* La1 O3 P1 [P2_1/m], (001) surface plane, from the bulk band edges: ML-HSE06 ionization energy 6.02 eV
* β-Al0.25In0.25Ga1.5O3–β-Al1.25In0.5Ga0.25O3 heterointerface, (−201) orientation, at the in-plane lattice constant of β-Ga2O3: an ML model of a dielectric-dependent hybrid with spin–orbit coupling (remark: this method failed a lab check) valence band offset (first layer relative to the second layer) 0.02 eV
* Co1 La3 Te1 [P6_3/m]: ML-r2SCAN+rVV10 Drude plasma energy ħΩ_p 1.87 eV
* P-3m1 NiTe2(0001) on Ccce AuSn4(001): ML-r2SCAN+rVV10 (remark: this method failed a lab check) ideal work of separation 0.70 J/m^2